# Output of a DFT surrogate for known or invented materials (not simulated directly)

[ML-r2SCAN+rVV10 and r2SCAN] MgSb2O4 (C2/m, No. 12): Fröhlich α (holes) = 3.0
[ML-HSE06] La3SbPN (P2_1/m, No. 11): estimated minimum vertical band gap in the presence of SOC = 0.3 eV
[ML-r2SCAN] Sc2VCuGe (P4mm, No. 99): volume-normalized absorption cross section of a small nanosphere in water (400–700 nm) = 15 μm²/μm³
[ML-r2SCAN] Li3Mg12Zr2P2Rh (C2/m, No. 12): density of states at the Fermi level = 0.36 per eV per atom
[ML-r2SCAN] Sr2Si2SnIr2Pd2Pb (P4mm, No. 99): second-order elastic constant C33 = 110 GPa
[ML-r2SCAN+U] Ba2HfMnCu2O8 (P1, No. 1): FM stabilisation energy against the most favourable competing order = -43 meV per magnetic atom
[ML-r2SCAN shifted to the HSE06 gap] Li2Cu3(SO3)2(SO4)2 (C2/c): estimated offset of the absorption onset above the band gap = 0.03 eV
[ML-r2SCAN] IrAgIn (Cmcm): R(650 nm) = 54 %
[ML-r2SCAN+U] Rb3MnO4 (C2): conduction-band density-of-states effective mass = 9 m0
[ML-r2SCAN+rVV10] europium(II) iodide (EuI2) (Pnma, No. 62): estimated band gap volume deformation potential = 2.7 eV
[ML-r2SCAN] Ba5Ta2O10 (Cc, No. 9): phonon band centre = 268 1/cm
[ML-r2SCAN+U] rubidium hexafluorogermanate (Rb2GeF6) (R3m, No. 160): phonon free energy F_ph(600 K) = -121 meV atom⁻¹
[ML-r2SCAN+rVV10] Sc8Ti3RuCN11 (Immm, No. 71): density of states at the Fermi level = 0.13 per eV per atom
[ML-r2SCAN] Ti2Rh3Zn2 (R-3m, No. 166): B/G = 3.4
[ML-DD-r2SCANH with spin-orbit coupling] Er2Hf4Tl6Se15S5 (Pnma, No. 62) (remark: 4f levels left out): excess of the smallest direct bandgap over the fundamental bandgap at the DD-r2SCANH level = 0.02 eV
[ML-r2SCAN+rVV10 shifted to the HSE06 gap] K9Rb3As4F32 (P-1, No. 2): direct absorption edge (α = 10 μm⁻¹) = 8.4 eV